ML-r2SCAN with HSE06 band edges gives RhSb on β-Ga2O3(010) (remark: this method failed a lab check) an Ec − EF at the interface of 1.08 eV.
ML-r2SCAN with HSE06 band edges predicts that a CuAl₂ contact on Ge (110) (remark: this method failed a lab check) has an Ec − EF at the interface of 0.60 eV.
ML-r2SCAN with HSE06 band edges gives a PtZn contact on c-BN (001) (remark: this method failed a lab check) an Ec − EF at the interface of 3.39 eV.
ML-r2SCAN with HSE06 band edges predicts that a VFe contact on c-BN (001) (remark: this method failed a lab check) has an Ec − EF at the interface of 3.21 eV.
ML-r2SCAN with HSE06 band edges predicts that a ScGa₂ contact on InP (001) (remark: this method failed a lab check) has an Ec − EF at the interface of 0.19 eV.
ML-r2SCAN with HSE06 band edges predicts that ErSi on AlGaN2(000-1) (remark: this method failed a lab check; 4f levels left out) has an Ec − EF at the interface of 1.81 eV.
ML-r2SCAN with HSE06 band edges gives a Zr₃Ir contact on InP (110) (remark: this method failed a lab check) an Ec − EF at the interface of 0.29 eV.
ML-r2SCAN with HSE06 band edges predicts that a Ti₂Pd contact on Si (111), with segregated Se (remark: this method failed a lab check) has an Ec − EF at the interface of 0.33 eV.
ML-r2SCAN with HSE06 band edges predicts that HfGa3 on BeTe(001) (remark: this method failed a lab check) has an Ec − EF at the interface of 1.68 eV.
ML-r2SCAN with HSE06 band edges gives a CuS₂ contact on diamond (001) (remark: this method failed a lab check) an Ec − EF at the interface of 3.81 eV.
ML-r2SCAN with HSE06 band edges predicts that a Sc₅Si₃ contact on Si (111), with segregated Al (remark: this method failed a lab check) has an Ec − EF at the interface of 0.27 eV.
ML-r2SCAN with HSE06 band edges predicts that Sc2Sb on InGaP2(110) (remark: this method failed a lab check) has an Ec − EF at the interface of 0.67 eV.
ML-r2SCAN with HSE06 band edges gives a HfMo₂ contact on In₂AsP (001) (remark: this method failed a lab check) an Ec − EF at the interface of -0.06 eV.
ML-r2SCAN with HSE06 band edges gives Nb3Au2 on diamond(111) (remark: this method failed a lab check) an Ec − EF at the interface of 4.03 eV.
ML-r2SCAN with HSE06 band edges predicts that a Cu₂Sb contact on ZnO (0001) (remark: this method failed a lab check) has an Ec − EF at the interface of -0.26 eV.
ML-r2SCAN with HSE06 band edges gives ZrB2 on SiGe(110) (remark: this method failed a lab check) an Ec − EF at the interface of 0.61 eV.
ML-r2SCAN with HSE06 band edges gives a TiCu₂Al contact on Si (110), with segregated Te (remark: this method failed a lab check) an Ec − EF at the interface of 0.19 eV.
ML-r2SCAN with HSE06 band edges gives a LaPd₅ contact on ZnO (0001) (remark: this method failed a lab check) an Ec − EF at the interface of -0.60 eV.
ML-r2SCAN with HSE06 band edges predicts that a MoB contact on 6H-SiC (0001) (remark: this method failed a lab check) has an Ec − EF at the interface of 0.97 eV.
ML-r2SCAN with HSE06 band edges predicts that a BaGe contact on GaN (101̄0) (remark: this method failed a lab check) has an Ec − EF at the interface of 0.93 eV.
ML-r2SCAN with HSE06 band edges predicts that a LaC₂ contact on Ge (110) (remark: this method failed a lab check) has an Ec − EF at the interface of 0.52 eV.
ML-r2SCAN with HSE06 band edges predicts that a ZrVSi contact on ZnS (110) (remark: this method failed a lab check) has an Ec − EF at the interface of 1.12 eV.
ML-r2SCAN with HSE06 band edges gives a ZrGe contact on GaN (0001) (remark: this method failed a lab check) an Ec − EF at the interface of 0.92 eV.
ML-r2SCAN with HSE06 band edges predicts that a RhPb₂ contact on 4H-SiC (0001̄) (remark: this method failed a lab check) has an Ec − EF at the interface of 1.38 eV.
ML-r2SCAN with HSE06 band edges gives a VNi₂Ga contact on Ge (111) (remark: this method failed a lab check) an Ec − EF at the interface of 0.51 eV.
ML-r2SCAN with HSE06 band edges gives a VAu₂ contact on AlGaN₂ (0001) (remark: this method failed a lab check) an Ec − EF at the interface of 1.57 eV.
ML-r2SCAN with HSE06 band edges predicts that V on α-Ga2O3(11-20) (remark: this method failed a lab check) has an Ec − EF at the interface of 0.17 eV.
ML-r2SCAN with HSE06 band edges gives a Be contact on 3C-SiC (110) (remark: this method failed a lab check) an Ec − EF at the interface of 0.38 eV.
ML-r2SCAN with HSE06 band edges gives AuCu3 on Si(110) (remark: this method failed a lab check) an Ec − EF at the interface of 0.60 eV.
ML-r2SCAN with HSE06 band edges gives a Zr₂Ni contact on Ge (111) (remark: this method failed a lab check) an Ec − EF at the interface of 0.48 eV.
ML-r2SCAN with HSE06 band edges gives TiSe on Ge(001) (remark: this method failed a lab check) an Ec − EF at the interface of 0.67 eV.
ML-r2SCAN with HSE06 band edges predicts that a MnCoSi contact on AlN (101̄0) (remark: this method failed a lab check) has an Ec − EF at the interface of 2.71 eV.